Estimates for ideal, clean interfaces

[ML-predicted r2SCAN+rVV10] CuZn(110) on ZnF2(110) (rutile structure) (remark: this method failed a lab check: a work of adhesion's change between two substrates): work of separation (WoS) = 0.6 J m⁻²
[ML-predicted r2SCAN+rVV10] Pm-3m Ni3Ge(110) on P63/mmc WSe2(0001) (remark: this method failed a lab check: work of separation): work of interfacial separation = 1.43 J m⁻²
[ML-predicted r2SCAN+rVV10] film of cubic Ca (111) on trigonal Co2AlSi2 (0001): work of interfacial separation = 2.99 J m⁻²
[ML-predicted r2SCAN+rVV10] Ca (111) on top of CaSnO3 (001) (remark: this method failed a lab check: a work of adhesion's change between two substrates): work of separation (WoS) = 3.23 J m⁻²